1. a-Al₀.₆₃Si₀.₂₂Hf₀.₁₅O₁.₆₈₅: ML-r2SCAN+rVV10 (remark: a learned potential made the glass) density ρ 4.10 g/cm^3
2. amorphous Ta78P17Cr5 oxide: ML-r2SCAN+rVV10 (remark: a learned potential made the glass) density ρ 6.39 g/cm^3
3. a-Ta₀.₅₃Sn₀.₄₇O₂.₂₆₅: ML-r2SCAN+rVV10 (remark: a learned potential made the glass) density ρ 7.22 g/cm^3
4. a-Ti₀.₄₃Si₀.₃₈Te₀.₁₉O₂: ML-r2SCAN+rVV10 (remark: a learned potential made the glass) density ρ 3.48 g/cm^3
5. amorphous lutetium silicon oxynitride (Si/(Lu+Si) = 0.23, N/(N+O) = 0.17): ML-r2SCAN+rVV10 (remark: a learned potential made the glass) density ρ 8.02 g/cm^3
6. a-Ga₀.₅₉Mg₀.₂₈Ge₀.₁₃O₁.₄₂₅: ML-r2SCAN+rVV10 (remark: a learned potential made the glass) density ρ 4.61 g/cm^3
7. a-Ga₀.₅₉Bi₀.₄₁O₁.₅: ML-r2SCAN+rVV10 (remark: a learned potential made the glass) density ρ 6.80 g/cm^3
8. amorphous Ag34Si21Sb17Se28: ML-r2SCAN+rVV10 (remark: a learned potential made the glass) density ρ 6.14 g/cm^3
9. a-Si₀.₂₂Te₀.₄₈Se₀.₃: ML-r2SCAN+rVV10 (remark: a learned potential made the glass) density ρ 4.38 g/cm^3
10. a-Sc₀.₄₄Sb₀.₀₈Te₀.₂₁Se₀.₂₇: ML-r2SCAN+rVV10 (remark: a learned potential made the glass) density ρ 4.73 g/cm^3
11. a-Al₀.₅₂Ba₀.₄₈O₁.₂₆: ML-r2SCAN+rVV10 (remark: a learned potential made the glass) density ρ 4.41 g/cm^3
12. a-Y₀.₂₂Te₀.₇₈: ML-r2SCAN+rVV10 (remark: a learned potential made the glass) density ρ 5.51 g/cm^3
13. Fe₀.₅₃Co₀.₂Ta₀.₁₃B₀.₁₄ metallic glass: ML-r2SCAN (remark: a learned potential made the glass) density ρ 9.57 g/cm^3
14. amorphous W72Y14Ta14: ML-r2SCAN (remark: a learned potential made the glass) density ρ 15.03 g/cm^3
15. a-As₀.₁₉Se₀.₅₂S₀.₂₉: ML-r2SCAN+rVV10 (remark: a learned potential made the glass) density ρ 3.69 g/cm^3
16. amorphous lanthanum zirconium aluminum hafnium oxynitride (Zr/(La+Zr+Al+Hf) = 0.24, Al/(La+Zr+Al+Hf) = 0.22, Hf/(La+Zr+Al+Hf) = 0.14, N/(N+O) = 0.34): ML-r2SCAN+rVV10 (remark: a learned potential made the glass) density ρ 6.01 g/cm^3
17. Ti₀.₅Zr₀.₁₅B₀.₃₅ metallic glass: ML-r2SCAN (remark: a learned potential made the glass) density ρ 4.92 g/cm^3
18. a-Ba₀.₄₃As₀.₁₃S₀.₄₄: ML-r2SCAN+rVV10 (remark: a learned potential made the glass) density ρ 4.77 g/cm^3
19. amorphous 88.7Al2O3·11.3ZrO2: ML-r2SCAN+rVV10 (remark: a learned potential made the glass) density ρ 3.36 g/cm^3
20. amorphous As9Te43Se48: ML-r2SCAN+rVV10 (remark: a learned potential made the glass) density ρ 5.04 g/cm^3
21. amorphous Si51La49 oxide: ML-r2SCAN+rVV10 (remark: a learned potential made the glass) density ρ 4.62 g/cm^3
22. amorphous Hf67Ni17Ge16 oxide: ML-r2SCAN+rVV10 (remark: a learned potential made the glass) density ρ 8.27 g/cm^3
23. amorphous As8Ag3Se89: ML-r2SCAN+rVV10 (remark: a learned potential made the glass) density ρ 4.44 g/cm^3
24. W₀.₄₅Ni₀.₃₆Zr₀.₁₂Mo₀.₀₇ metallic glass: ML-r2SCAN (remark: a learned potential made the glass) density ρ 13.69 g/cm^3
25. amorphous Hf68Sc32 oxide: ML-r2SCAN+rVV10 (remark: a learned potential made the glass) density ρ 7.93 g/cm^3
26. a-Bi₀.₃₇As₀.₁₄Sb₀.₀₅Te₀.₄₄: ML-r2SCAN+rVV10 (remark: a learned potential made the glass) density ρ 6.55 g/cm^3
27. a-La₀.₄₆Y₀.₂₉Ti₀.₂₅O₁.₆₂₅: ML-r2SCAN+rVV10 (remark: a learned potential made the glass) density ρ 5.47 g/cm^3
28. amorphous Mg42Hf35Lu23 oxide: ML-r2SCAN+rVV10 (remark: a learned potential made the glass) density ρ 7.38 g/cm^3
29. a-Ge₀.₀₄Sb₀.₂₄S₀.₇₂: ML-r2SCAN+rVV10 (remark: a learned potential made the glass) density ρ 3.38 g/cm^3
30. amorphous 36.1Bi2O3·42.2TeO2·21.8SiO2: ML-r2SCAN+rVV10 (remark: a learned potential made the glass) density ρ 6.85 g/cm^3
31. Mo₀.₇₆Nb₀.₁₈Co₀.₀₆ metallic glass: ML-r2SCAN (remark: a learned potential made the glass) density ρ 9.56 g/cm^3
32. amorphous Ag51Ge37Ti12 oxide: ML-r2SCAN+rVV10 (remark: a learned potential made the glass) density ρ 5.88 g/cm^3